Values estimated by a neural network for materials that may not exist (not simulated directly):

BeB2O4 (space group I-4), at a temperature of 300 K / ML-DFT-r2SCAN / isotopically pure lattice thermal conductivity 152 W/m-K